* largely disordered Re₃Ca–ZrO₂ interface: ML-DFT-r2SCAN (remark: a learned potential made the glass) ideal work of separation with unrelaxed surfaces 4.24 J m-2
* monoclinic CdSr₃Si₂ (P2₁/c, no. 14), (102̄) surface plane: ML-DFT-r2SCAN r2SCAN-calculated hydrogen adsorption energy ΔE_H -0.50 eV
* Li2MnP2O7 (P21/c), neutral O vacancy, O-rich: ML-DFT-r2SCAN defect formation energy 4.55 eV
* Sr12La9U2W6O46 (P1): ML-r2SCAN+U electron effective mass m* 7.3 m0
* AlSb₀.₃₁₂₅As₀.₆₈₇₅/Al₀.₆₂₅Ga₀.₃₇₅As₀.₅₆₂₅Sb₀.₄₃₇₅ heterojunction on InP(001): ML-HSE06 + spin-orbit coupling (remark: this method failed a lab check) hole barrier from the first layer into the second layer -0.22 eV
* monoclinic ReGaGe₄O₁₂ (C2/m, no. 12), 300 K: ML-DFT-r2SCAN κL (isotopically pure) 18.8 W/(m K)
* amorphous Al57Y22Si15Nb6 oxide: an ML model of a learned potential density (d) 3.57 g/cc
* triclinic NaGeSi₂BO₈ (P1̄, no. 2), silicon self-interstitial: ML-DFT-HSE06 (remark: further charges may be stable) trap level Et − Ev (+/0) 4.25 eV
* rhombohedral Ca₃GeSe₃S (R3m, no. 160): ML-DFT-HSE06 predicted energy band gap 1.64 eV
* MoPt₂Si₃/Si(100) interface, with interfacial Sc: ML-r2SCAN with HSE06 band edges (remark: this method failed a lab check) φBn 0.46 eV
* rhombohedral CaSnF₆(011̄2)/cubic SnTe(100) stack, lattice match 2: ML-r2SCAN+rVV10 with HSE06 band edges hole barrier from the film into the substrate -7.14 eV
* AgIrO2 (P63/mmc), Ir and Ag on each other's sites, charge: 0: ML-DFT-r2SCAN close anti-site pair energy 3.82 eV